Estimated by a model fitted to DFT

Hf<sub>5</sub>Te<sub>4</sub>(100) deposited on Y<sub>3</sub>Ge<sub>5</sub>(010) by estimated r2SCAN+rVV10 → interface separation energy 1.2 J/m^2
Ti<sub>5</sub>Se<sub>4</sub>(100) deposited on Pd(111) by estimated r2SCAN+rVV10 → interface separation energy 2.3 J/m^2
LaMg(100) deposited on InGaN<sub>2</sub>(010) [wurtzite (10-10)] by estimated r2SCAN+rVV10 (remark: this method failed a lab check: work of separation) → interface separation energy 2.6 J/m^2
LaPb<sub>3</sub>(100) deposited on Fe<sub>4</sub>N(100) by estimated r2SCAN+rVV10 → interface separation energy 2.4 J/m^2